Learned estimates of DFT results for materials that may not exist (not simulated directly).

[ML-DFT-HSE06] orthorhombic RbAcZnO3 [#63]: predicted band gap = 3.7 eV
[ML-RPBE] tetragonal Ta3Te2(201) slab [#127]: adsorption energy of H by RPBE = -0.3 eV
[ML-DFT-r2SCAN] rhombohedral ordered Hf0.25Zr0.75P [#166]: plasma energy in r2SCAN = 5.6 eV
[ML-DFT-HSE06] Al4GeO7 [Pc], (010) surface, from the bulk band edges: ionization energy = 7.8 eV
[ML-r2SCAN+rVV10 with HSE06 band edges] HfSiS–single-layer MoS2 interface (remark: this method failed a lab check): electron barrier = 0.7 eV
[ML-DFT-r2SCAN] orthorhombic Al11Cu6Pt6(100) slab [#47]: work function = 4.7 eV
[ML-DFT-r2SCAN] rhombohedral Sc8AsTe4S3 [#166]: shear modulus = 51 GPa
[ML-HSE06 on a learned potential's paths] tetragonal magnesium fluoride (MgF2) [#136], fluorine diffusion via vacancies, ion charge: -1, path: the easiest: migration barrier = 0.5 eV
[ML-HSE06 + SOC] InAs/In0.25Al0.375Ga0.375As on InAs(001) (remark: this method failed a lab check): hole barrier from the first layer into the second = -0.1 eV
[ML-r2SCAN+rVV10] orthorhombic Rb2BaGeTe4(101) slab [#18]: ionization energy = 4.1 eV
[ML-r2SCAN+rVV10, without spin-orbit coupling, averaged at 300 K, over all directions] orthorhombic Hg3Ge3Ir4W4O22 [#26]: mean hole mass = 2.5 mₑ
[ML-DFT-r2SCAN] rhombohedral ordered Na0.25Li1.75O [#166] (remark: without LO-TO splitting): highest zone-center phonon = 680 cm⁻¹